Al₇ScN₈ (Cm) was studied in ML-r2SCAN, where its static relative permittivity equals 8.9.
Within ML-r2SCAN, the (100) surface of YAu3Ga (Pnma) is found to have a surface energy of 1.02 J m⁻².
the Al₈Fe₄Y(101) surface (I4/mmm) was studied in ML-RPBE, where its E_ads(O) from RPBE equals -1.62 eV.
Fᵢ in RbHIF₇ (P1̄) (in the growth regime where the defect forms most readily) was studied in ML-r²SCAN with HSE06 band edges (remark: further charges may be stable), where its E_form (E_F at midgap) equals 0.60 eV.